A fitted model's guesses for possibly hypothetical materials (not simulated directly).

Within ML-DFT-HSE06, Pu₂H₂₇C₂₄IO₆ [Cmc2₁] (remark: without LO-TO splitting) is found to have a highest zone-center phonon frequency of 3355 cm⁻¹.
CdHg₂S₃ [C2] was studied in ML-r²SCAN+rVV10 (remark: without LO-TO splitting), where its highest zone-center phonon frequency equals 336 cm⁻¹.